Surrogate-model predictions

zircon-type HfSiO4, first-neighbour pair formed by Mn substituting for Si and Zn substituting for Si; surrogate HSE06 (remark: shallow levels aren't counted); transition level below conduction band (+1/0): 6.06 eV
wurtzite GaN in P63mc, Hf on Ga's site next to Zn on Ga's site; ML-predicted HSE06; E_B (neutral): 3.43 eV
ZnTe in F-43m, F_Te-V_Te pair; ML-HSE06 (remark: shallow levels aren't counted); CBM-referenced depth of ε(+3/+1): 1.51 eV
SiC in F-43m, migration of interstitial Hf, 3C, charge 0; estimated r2SCAN; migration barrier: 1.69 eV